Approximate values from a learned model for real and hypothetical materials (not first-principles results).

We ran ML-DFT-HSE06 on Al2PSb (R3m) and found that its estimated minimum direct band gap is 1.3 eV.